# Approximate values from a learned model for known or invented materials (not first-principles results)

[ML-r2SCAN and r2SCAN+rVV10] CdK4P2 in No. 166: εs = 8
[ML-HSE06 with spin–orbit coupling] In0.1875Al0.125Ga0.6875As/GaAs0.5625P0.25Sb0.1875 on GaAs(001) (remark: this method failed a lab check): band offset CBM(second layer) − CBM(first layer) = 0.2 eV
[ML-r2SCAN+rVV10] SnCdMg2Te2O2 in No. 5: isotopically pure average lattice thermal conductivity at 300 K (r2SCAN, BTE) = 1.9 W m-1 K-1
[ML-DFT-HSE06] Sm2SF4 in No. 15: electronic dielectric constant = 3.5
[ML-r2SCAN with HSE06 band edges] FeB4 on ZnO(10-10) (remark: this method failed a lab check): Schottky barrier Φn = -0.2 eV
[ML-r2SCAN+rVV10 with HSE06 band edges] R-3m B6As (0001) covered by P4/nmm PaAs2 (001) (remark: this method failed a lab check): Schottky barrier Φn = 1.2 eV
[ML-r2SCAN+rVV10] amorphous Ge24Se76 (remark: a learned potential made the glass): formation energy = -0.1 eV/atom
[ML-DFT-r2SCAN] crystalline Ru3Hf electrode on a-HfO2 (remark: a learned potential made the glass): unrelaxed Wad = 3.2 J m-2